Li (110)/B₆O (011̄2) stack by ML-r2SCAN+rVV10 with HSE06 band edges (remark: this method failed a lab check) => electron Schottky barrier 0.95 eV
a-HfSiO₄ covered by crystalline W₃TiC₄ by ML-DFT (r2SCAN) (remark: a learned potential made the glass) => unrelaxed Wad 0.91 J/m2